1. Cu(001)/CaZrO3(001) interface: ML-r²SCAN+rVV10 with HSE06 band edges n-type Schottky barrier height 1.81 eV
2. Nb4SbAs2P (P-3m1): ML-r²SCAN formation enthalpy -0.72 eV per atom
3. amorphous Al58Cu42 oxide: ML-r²SCAN with HSE06's shift (remark: a learned potential made the glass; this method failed a lab check) estimated E_Tauc 3.88 eV
4. a-Al0.7Ga0.3O1.5/monolayer MoTe2 interface: ML-r²SCAN with hybrid band edges (remark: a learned potential made the glass; this method failed a lab check) electron barrier height 0.73 eV
5. Ni3SnSe2S2 (C2): ML-r²SCAN estimated band gap 0.00 eV
6. intermetallic Ru7Au (Im-3m), Au/Ru site exchange, charge: 0: ML-r²SCAN E_f (close antisite pair) 0.04 eV
7. monolayer ZrS3/Cu(100): ML-r²SCAN+rVV10 unrelaxed work of adhesion 2.07 J/m2
8. intermetallic SrCaZn10 (P-62m): ML-r²SCAN plasma energy 5.15 eV
9. intermetallic LaIn4Sn (P6/mmm): ML-r²SCAN plasma energy 5.52 eV
10. As35Te15Se50 glass: ML-HSE06 (remark: a learned potential made the glass) estimated band gap excluding tail states 1.91 eV
11. InAs/Zn0.8125Mg0.1875Se heterostructure, (001) orientation, at the in-plane lattice constant of InP: ML-HSE06 + SOC (remark: this method failed a lab check) conduction band offset ΔEc (positive if lower in InAs) 0.84 eV
12. In0.1875Al0.625Ga0.1875N/Al0.25Ga0.75N on AlN(0001): ML-HSE06 + SOC (remark: this method failed a lab check) conduction band offset ΔEc (positive if lower in In0.1875Al0.625Ga0.1875N) 0.23 eV
13. PdCu3GeC (P6/mmm): ML-r²SCAN bulk modulus K 156 GPa
14. CsCl-type HoHg(110) contact to orthorhombic Sb2S3(101): ML-r²SCAN+rVV10 with HSE06 band edges (remark: this method failed a lab check; 4f levels left out) n-type Schottky barrier height 0.49 eV
15. Cs2RbTaPo4 (I-42m): ML-r²SCAN and r²SCAN+rVV10 ε∞ 5.21
16. (TiO2)0.844(La2O3)0.127(Ta2O5)0.029 glass: ML-r²SCAN with HSE06's shift (remark: a learned potential made the glass; this method failed a lab check) estimated E_Tauc 4.20 eV
17. CaSn2Se4F2 (P-3m1): ML-r²SCAN formation enthalpy -1.59 eV per atom
18. (SiO2)0.901(Al2O3)0.06(B2O3)0.038 glass: ML-r²SCAN+rVV10 (remark: a learned potential made the glass) volumetric mass density 2.22 g/cm³
19. Si0.3125Ge0.6875/Al0.9375Ga0.0625As heterostructure, (001) orientation, at the in-plane lattice constant of Si: ML-HSE06 + SOC (remark: this method failed a lab check) valence band offset ΔEv (positive if lower in Al0.9375Ga0.0625As) 0.84 eV
20. tantalum nitride (Ta5N3) (P321): ML-r²SCAN plasma energy 2.53 eV
21. Mg3Sn on a-Al2O3, with 4.5 interfacial O atoms per nm²: ML-r²SCAN (remark: a learned potential made the glass; this method failed a lab check) effective work function (EWF) 3.46 eV
22. Cs2Sn2Se2S (C2/m): ML-r²SCAN+rVV10 formation enthalpy -0.95 eV per atom
23. a-Al0.7Ga0.3O1.5/monolayer WSe2 interface: ML-r²SCAN with hybrid band edges (remark: a learned potential made the glass; this method failed a lab check) electron barrier height 0.51 eV
24. Hf2ReIn (Fm-3m), (110) surface: ML-r²SCAN E_vac − EF 4.38 eV